A fitted model's guesses for possibly hypothetical materials (not simulated directly)

[ML-HSE06+SOC] In0.8125Al0.1875As0.4375P0.5625–In0.8125Ga0.1875As0.625P0.375 heterointerface, coherently strained to (001)-oriented InP (remark: this method failed a lab check): conduction band discontinuity ΔE_c (positive if higher in In0.8125Ga0.1875As0.625P0.375) = -0.31 eV
[ML-r2SCAN] Ta7Al8Si17Ir2W in C2/m: E_f = -0.38 eV atom⁻¹
[ML-r2SCAN+rVV10] Cs2SiTe3 in C2/m, (11-1) surface: surface energy σ = 0.20 J m-2
[ML-r2SCAN with hybrid band edges] 4H-SiC with a Nb0.6Si0.4O2.3 overlayer (remark: a learned potential made the glass; this method failed a lab check): conduction band discontinuity ΔE_c (positive if higher in Nb0.6Si0.4O2.3) = 0.26 eV
[ML-r2SCAN+rVV10 with HSE06 band edges] orthorhombic HfP2S6 in Fdd2, no. 43, fluorine replacing sulfur (F_{S}) (remark: further charges may be stable): ε(0/-) − E_v = 1.69 eV
[ML-r2SCAN with HSE06 band edges] monoclinic Al2O7Ti2 in C2/m, no. 12, vacancy on the titanium sublattice (V_{Ti}), at the allowed chemical potentials that minimize its formation energy (remark: further charges may be stable): E_form (E_F at midgap) = 5.88 eV
[ML-r2SCAN+rVV10] tetragonal OTlZn in I4/mmm, no. 139: E_f = -0.84 eV atom⁻¹
[ML-r2SCAN+D3] amorphous As43S37Sb20 (remark: a learned potential made the glass): predicted electronic band gap ignoring tail states = 1.51 eV
[ML-r2SCAN+rVV10 with HSE06 band edges] tetragonal Mg2SeTe in P-4m2, no. 115, antisite selenium on the magnesium sublattice (Se_{Mg}) (remark: further charges may be stable): ε(0/-) − E_v = 1.88 eV
[ML-r2SCAN with HSE06 band edges] cubic boron monophosphide in F-43m, no. 216, silicon replacing phosphorus (Si_{P}), at the allowed chemical potentials that minimize its formation energy (remark: further charges may be stable): E_form (E_F at midgap) = 0.80 eV
[ML-r2SCAN+rVV10 with HSE06 band edges] fcc copper (111)/orthorhombic lanthanum yttrium oxide (001) (remark: this method failed a lab check): barrier height Φ_Bn = 3.14 eV
[ML-r2SCAN+rVV10 with HSE06 band edges] Fm-3m LiI(110) on Imma Zn2SnO4(100) [spinel (110)], fit 2: valence band discontinuity ΔE_v (positive if higher in LiI) = 1.43 eV
[ML-r2SCAN with HSE06 band edges] TaSn2–InGaP2 (001) interface (remark: this method failed a lab check): barrier height Φ_Bn = 0.96 eV
[ML-r2SCAN+rVV10] orthorhombic Cs2I18NiSc7 in P222_1, no. 17: incompressibility = 16.7 GPa
[ML-r2SCAN+rVV10] tetragonal Br4F7K3SnSrTe in P4/nmm, no. 129: incompressibility = 27.0 GPa
[ML-HSE06] TiVN2 in P4/mmm: predicted electronic band gap = 0.00 eV
[ML-HSE06] monoclinic MgN3PaSr in Cc, no. 9: ε(0) = 20.8
[ML-r2SCAN+rVV10] amorphous Fe45La45Zr10 oxide (remark: a learned potential made the glass): density = 5.84 g/cm^3
[ML-r2SCAN+rVV10] Tm9Ta3In3Mo3N7 in Cm: E_f = -1.23 eV atom⁻¹
[ML-r2SCAN] triclinic Au3Sb4Th3 in P1, no. 1: E_f = -0.86 eV atom⁻¹
[ML-r2SCAN, quasi-harmonic to first order] P4Ni4Si7 in I4/mmm: mean linear thermal expansion coefficient at 300 K from r2SCAN = 8.3 ×10⁻⁶ K⁻¹
[ML-r2SCAN] orthorhombic AlNO4Ti2 in Cmcm, no. 63: incompressibility = 206 GPa
[ML-r2SCAN+rVV10] tetragonal In4PtZn in I4/mcm, no. 140: predicted electronic band gap = 0.00 eV
[ML-HSE06] amorphous MgO-Al2O3-TiO2-GeO2 (molar ratio 45.3:16.3:19.8:18.6) (remark: a learned potential made the glass): predicted E_g (with band tails) = 4.67 eV
[ML-r2SCAN] (100) orthorhombic Ba2F3I surface in Cmcm, no. 63, from the bulk band edges: IP = 6.18 eV
[ML-r2SCAN+rVV10] Fd-3m Lu2Ti2O7(110) on P-3m1 CaCd2P2(10-11) (remark: this method failed a lab check): W_sep = 0.68 J m-2
[ML-r2SCAN+rVV10] monoclinic As2Se3Te3 in Pm, no. 6 (remark: without LO-TO splitting): highest-frequency Γ mode without LO–TO splitting = 254 cm⁻¹
[ML-r2SCAN+rVV10] amorphous Te43S36Ge12In9 (remark: a learned potential made the glass): ΔE_form = -0.16 eV atom⁻¹
[ML-r2SCAN+rVV10] I-42m Zr3GeO8(101) on Fdd2 TiP2S6(100) (remark: this method failed a lab check): W_sep = 0.64 J m-2
[ML-r2SCAN+rVV10 with HSE06 band edges] tetragonal InGaAs2 (100) [zincblende (110)]/tetragonal lanthanum oxyfluoride (101) junction: valence band discontinuity ΔE_v (positive if higher in InGaAs2) = 3.12 eV
[ML-r2SCAN] KAlSe2 in I-42d, neutral K vacancy, K-rich: formation enthalpy = 3.67 eV
[ML-r2SCAN] tetragonal MgO2Zr in P4/mmm, no. 123: predicted electronic band gap = 0.00 eV